Pb$_{0.65}$Zr$_{0.15}$Si$_{0.11}$B$_{0.09}$O$_{x}$ glass; ML-r²SCAN with HSE06's shift (remark: a learned potential made the glass; this method failed a lab check); predicted optical gap E$_{opt}$ from Tauc extrapolation 3.1 eV
Ge–Te–Se glass (26 at.% Ge, 20 at.% Te and 54 at.% Se); ML-r²SCAN with HSE06's shift (remark: a learned potential made the glass; this method failed a lab check); predicted optical gap E$_{opt}$ from Tauc extrapolation 1.2 eV
Sb–Se–S glass (14 at.% Sb, 44 at.% Se and 42 at.% S); ML-r²SCAN with HSE06's shift (remark: a learned potential made the glass; this method failed a lab check); predicted optical gap E$_{opt}$ from Tauc extrapolation 1.5 eV
La$_{0.34}$Ge$_{0.26}$Te$_{0.21}$P$_{0.19}$O$_{x}$ glass; ML-r²SCAN with HSE06's shift (remark: a learned potential made the glass; this method failed a lab check); predicted optical gap E$_{opt}$ from Tauc extrapolation 4.5 eV
Si$_{0.32}$Zn$_{0.31}$Ge$_{0.22}$Ga$_{0.15}$O$_{x}$ glass; ML-r²SCAN with HSE06's shift (remark: a learned potential made the glass; this method failed a lab check); predicted optical gap E$_{opt}$ from Tauc extrapolation 4.1 eV
Si-B-O-N glass (cation ratio Si:B = 92:8, N/(N+O) = 0.79); ML-r²SCAN with HSE06's shift (remark: a learned potential made the glass; this method failed a lab check); predicted optical gap E$_{opt}$ from Tauc extrapolation 4.6 eV
Ga–Ge–Se glass (37 at.% Ga, 41 at.% Ge and 22 at.% Se); ML-r²SCAN with HSE06's shift (remark: a learned potential made the glass; this method failed a lab check); predicted optical gap E$_{opt}$ from Tauc extrapolation 0.8 eV
HfO₂-Nb₂O₅ glass (molar ratio 90.7:9.3); ML-r²SCAN with HSE06's shift (remark: a learned potential made the glass; this method failed a lab check); predicted optical gap E$_{opt}$ from Tauc extrapolation 4.4 eV